{"formula": "HfAlVInIrAu", "sg": "P-6", "xc": "ML-r²SCAN", "energy of formation [eV/atom]": -0.55}
{"formula": "RhSbSe₄(100) surface", "sg": "C2/m", "case": "from the bulk band edges", "xc": "ML-HSE06", "ionization energy [eV]": 5.86}
{"formula": "Zr-Ti-Nb-O glass (cation ratio Zr:Ti:Nb = 59:35:6)", "xc": "ML-r²SCAN+rVV10", "remark": "a learned potential made the glass", "density [g/cm³]": 4.97}
{"formula": "tin-silicon-antimony-selenium glass (17 at.% Sn, 8 at.% Si, 35 at.% Sb and 40 at.% Se)", "xc": "ML-r²SCAN+D3", "remark": "a learned potential made the glass", "predicted gap without tail states [eV]": 1.26}